Estimated by a model fitted to DFT

Crystal	Space group	System	Method	Remark	Result
α-quartz SiO2	P3221	F on O's site next to interstitial Fe	ML-estimated HSE06	-	E_bind for F_O[-] + Fe_i[0] → (F_O-Fe_i)[-] (energy released on pairing) 0.77 eV
HfO2 (hafnium oxide)	Pca2_1	Ca incorporated on the Hf sublattice neighboring B incorporated on the Hf sublattice	surrogate HSE06	shallow levels aren't counted	E(+/0) - E_VBM 0.89 eV
theta-Al2O3	C2/m	Ag on Al's site next to Mn on Al's site	ML-predicted HSE06	shallow levels aren't counted	E(-/2-) - E_VBM 2.89 eV
monoclinic zirconia	-	In incorporated on the Zr sublattice neighboring Ba incorporated on the Zr sublattice	estimated HSE06	-	E_bind for Ba_Zr[0] + In_Zr[-] → (Ba_Zr-In_Zr)[-] (energy released on pairing) 0.82 eV
anatase (titanium dioxide)	-	N incorporated on the O sublattice neighboring In incorporated on the Ti sublattice	estimated HSE06	-	E_bind for In_Ti[-] + N_O[5+] → (In_Ti-N_O)[4+] (energy released on pairing) 0.67 eV
4H-silicon carbide	P6_3mc	P hopping between interstitial positions, +5 charge state	ML-estimated r2SCAN	-	migration barrier 2.62 eV
CuAu-type In0.5Ga0.5As	-	Si incorporated on the In sublattice neighboring Se incorporated on the As sublattice, ordered alloy phase	ML-predicted HSE06	-	E_bind for Fermi level in the middle of the gap (energy released on pairing) -0.58 eV
InGaZnO4 (IGZO)	P2/m	F at an interstitial site neighboring Ta incorporated on the In sublattice, ordered alloy phase	ML-HSE06	shallow levels aren't counted	E(2+/+) - E_VBM 0.27 eV
cubic ceria	-	Ti incorporated on the Ce sublattice neighboring Li incorporated on the Ce sublattice	ML-predicted HSE06	-	E_bind for Li_Ce[-] + Ti_Ce[0] → (Li_Ce-Ti_Ce)[-] (energy released on pairing) 0.73 eV
CaF2	Fm-3m	Be on Ca's site next to Br on F's site	ML-estimated HSE06	shallow levels aren't counted	E_CBM - E(2+/+) 7.84 eV
zincblende zinc sulfide	F-43m	Ge hopping between interstitial positions, +4 charge state	ML-estimated HSE06	-	migration barrier 1.9 eV
Cu2O	Pn-3m	P on O's site next to Ti on Cu's site	ML-HSE06	-	E_bind for P_O[0] + Ti_Cu[+] → (P_O-Ti_Cu)[+] (energy released on pairing) 0.59 eV
ordered Hf0.5Zr0.5O2	Pc	vacant O site neighboring Li incorporated on the Hf sublattice, ordered alloy phase	estimated HSE06	-	E_bind for Fermi level at the conduction band minimum (energy released on pairing) -0.55 eV
bulk 2H-molybdenum disulfide	P6_3/mmc	vanadium hopping between interstitial positions, neutral	ML-estimated r2SCAN	-	migration barrier 1.27 eV
zincblende Si0.5Ge0.5	-	vacant Ge site neighboring Pt incorporated on the Si sublattice, ordered alloy phase	surrogate HSE06	shallow levels aren't counted	E(0/-) - E_VBM 0.42 eV
bixbyite indium oxide	-	S incorporated on the O sublattice neighboring S incorporated on the O sublattice	ML-predicted HSE06	shallow levels aren't counted	E(4+/2+) - E_VBM 0.92 eV
wurtzite AlN	P63mc	Ga on Al's site next to Mo on Al's site	surrogate HSE06	shallow levels aren't counted	E(3+/2+) - E_VBM 0.97 eV
C-type scandium oxide	-	Na incorporated on the Sc sublattice neighboring F incorporated on the O sublattice	estimated HSE06	-	E_bind for F_O[+] + Na_Sc[2-] → (F_O-Na_Sc)[-] (energy released on pairing) 1 eV
BN	P63/mmc	Co migration by the interstitial mechanism, hexagonal, charge 0	ML-predicted r2SCAN	-	migration barrier 0.17 eV
β-gallium oxide	C2/m	Co hopping between interstitial positions, neutral	surrogate r2SCAN	-	migration barrier 0.15 eV
diamond cubic silicon	-	vanadium at an interstitial site neighboring Ga at a substitutional site	surrogate HSE06	-	E_bind for neutral defects (energy released on pairing) 1.64 eV
ZnTe (zinc telluride)	F-43m	Si incorporated on the Te sublattice neighboring Cl incorporated on the Te sublattice	ML-HSE06	-	E_bind for Cl_Te[+] + Si_Te[0] → (Cl_Te-Si_Te)[+] (energy released on pairing) 0.28 eV
cubic gallium antimonide	-	vacant Ga site neighboring C incorporated on the Sb sublattice	estimated HSE06	-	E_bind for neutral defects (energy released on pairing) -0.08 eV
diamond-cubic carbon	Fd-3m	Sb hopping between interstitial positions, +3 charge state	estimated HSE06	-	migration barrier 5.69 eV